# Neural-network predictions (not first-principles results)

ML-r²SCAN with HSE06 band edges gives PdCu on InAs(001) (remark: this method failed a lab check) a Schottky barrier Φ_n of -0.33 eV. ML-r²SCAN with HSE06 band edges gives a Ti3Pt contact on SiGe(110) (remark: this method failed a lab check) a Schottky barrier Φ_n of 0.54 eV. ML-r²SCAN with HSE06 band edges gives an YIr2 contact on SiGe(110) (remark: this method failed a lab check) a Schottky barrier Φ_n of 0.65 eV. ML-r²SCAN with HSE06 band edges predicts that a Mo3Ga contact on diamond(110) (remark: this method failed a lab check) has a Schottky barrier Φ_n of 4.31 eV. ML-r²SCAN with HSE06 band edges predicts that Hf2Si on O-terminated diamond(001) (remark: this method failed a lab check) has a Schottky barrier Φ_n of 2.88 eV. ML-r²SCAN with HSE06 band edges predicts that an Au2Pb contact on α-Ga2O3(11-20) (remark: this method failed a lab check) has a Schottky barrier Φ_n of 0.84 eV. ML-r²SCAN with HSE06 band edges predicts that a NiGa contact on In2AsP(110) (remark: this method failed a lab check) has a Schottky barrier Φ_n of -0.06 eV. ML-r²SCAN with HSE06 band edges gives a TaRh3 contact on H-terminated diamond(001) (remark: this method failed a lab check) a Schottky barrier Φ_n of 4.65 eV. ML-r²SCAN with HSE06 band edges predicts that TiFe2 on c-BN(001) (remark: this method failed a lab check) has a Schottky barrier Φ_n of 3.37 eV. ML-r²SCAN with HSE06 band edges gives a Nb3Pt contact on Si(111), with interfacial Mg (remark: this method failed a lab check) a Schottky barrier Φ_n of 0.40 eV. ML-r²SCAN with HSE06 band edges predicts that Hf2Au on 4H-SiC(000-1) (remark: this method failed a lab check) has a Schottky barrier Φ_n of 1.06 eV. ML-r²SCAN with HSE06 band edges gives a HfNi2Si2 contact on Si(111) (remark: this method failed a lab check) a Schottky barrier Φ_n of 0.52 eV. ML-r²SCAN with HSE06 band edges predicts that an IrO2 contact on c-BN(001) (remark: this method failed a lab check) has a Schottky barrier Φ_n of 4.35 eV. ML-r²SCAN with HSE06 band edges gives an Y5Ge3 contact on InGaAs2(001) (remark: this method failed a lab check) a Schottky barrier Φ_n of -0.33 eV. ML-r²SCAN with HSE06 band edges predicts that a Hf2Au contact on AlGaN2(000-1) (remark: this method failed a lab check) has a Schottky barrier Φ_n of 1.30 eV. ML-r²SCAN with HSE06 band edges predicts that a LaSi2 contact on F-terminated diamond(110) (remark: this method failed a lab check) has a Schottky barrier Φ_n of 0.46 eV. ML-r²SCAN with HSE06 band edges predicts that a Nb3Ga contact on O-terminated diamond(110) (remark: this method failed a lab check) has a Schottky barrier Φ_n of 3.62 eV. ML-r²SCAN with HSE06 band edges gives a Mg2Er contact on Ge(111) (remark: this method failed a lab check; 4f levels left out) a Schottky barrier Φ_n of 0.40 eV. ML-r²SCAN with HSE06 band edges predicts that an YAu contact on AlGaN2(10-10) (remark: this method failed a lab check) has a Schottky barrier Φ_n of 1.77 eV. ML-r²SCAN with HSE06 band edges predicts that a V3Sn contact on c-BN(110) (remark: this method failed a lab check) has a Schottky barrier Φ_n of 3.09 eV. ML-r²SCAN with HSE06 band edges gives Ni3B on AlN(0001) (remark: this method failed a lab check) a Schottky barrier Φ_n of 2.88 eV. ML-r²SCAN with HSE06 band edges predicts that NbPd3 on 4H-SiC(000-1) (remark: this method failed a lab check) has a Schottky barrier Φ_n of 1.18 eV. ML-r²SCAN with HSE06 band edges gives a Hf3Rh5 contact on In2AsP(110) (remark: this method failed a lab check) a Schottky barrier Φ_n of -0.07 eV. ML-r²SCAN with HSE06 band edges predicts that a Re contact on F-terminated diamond(001) (remark: this method failed a lab check) has a Schottky barrier Φ_n of 1.47 eV.